Estimates, from a fitted model

# ML-estimated mean atomic volume [Å³]
NaH8Bi0.02C2.98PO6 = 9.7
Zr2Cu3 = 16.1
ZnBH6C4N2F6 = 10.2
Li2.4Na0.6AlH6 = 9.2
ErNaP2O7 (space group No. 14) = 13.0
HoHSeO5 (space group No. 14) = 12.0
Pr1.25La0.75S3 (space group No. 206) = 25
PmO (space group Fm-3m) = 15.1
Fe2MnSr8F24 = 14.1
EuAgSe2 = 24
TbGdZn3Sn = 21
Ti5Na10F22 = 12.9
FeC5BrO5 = 17.9
Sr6InAl(BO3)6 = 12.1
NbSrSeS5F = 22
ZnK6Se4 = 32
Sn2InGd2 = 26
HoH6S1.9Te0.1NO9 = 10.3
NaMnNO3 = 12.6
GaLiNa2H6 = 10.7
Na3Sr2C6N6O6F = 12.4
AgLiS = 17.5
WZn3O6 = 11.2
PdRb2S2Br2O4 = 22
Te4Sb2SO2F12 = 19.2
Ge2Ag2P2Se11 = 25
TeH2Au3CO8 = 13.4
Li3Lu2CsSe5 = 25
BiILi4O4 = 14.2
W3Ag2I4O20 = 14.4
Ru4Ca5Na2O14 = 12.1
K14Sr3Se4N2O19 = 18.6